# Values estimated by a neural network for materials that may not exist (not simulated directly)

Within ML-r2SCAN meta-GGA, NaZn4As3 (R-3m) is found to have a K0 of 51.6 GPa.
Within ML-r2SCAN meta-GGA, Co2CuPd intermetallic (P4/nmm, No. 129) is found to have a K0 of 188 GPa.
Within ML-r2SCAN meta-GGA, TlBe3Zn3GeAs3S12 (R3, No. 146) is found to have a K0 of 41.3 GPa.
Within ML-r2SCAN meta-GGA, TlNi2O4 (thallium nickel oxide) (Fd-3m, No. 227) is found to have a K0 of 165 GPa.
Within ML-r2SCAN meta-GGA, LiBa3Rh8Ga4 intermetallic (Pm-3m, No. 221) is found to have a K0 of 100 GPa.
RhSn11Si3SbO32 (P2_1, No. 4) was studied in ML-r2SCAN meta-GGA, where its K0 equals 209 GPa.
Within ML-r2SCAN meta-GGA, SrPt3O6 (strontium platinum oxide) (C2/m, No. 12) is found to have a K0 of 97 GPa.
Within ML-r2SCAN meta-GGA, Cu2Fe3S3 (copper iron sulfide) (I-4m2, No. 119) is found to have a K0 of 84 GPa.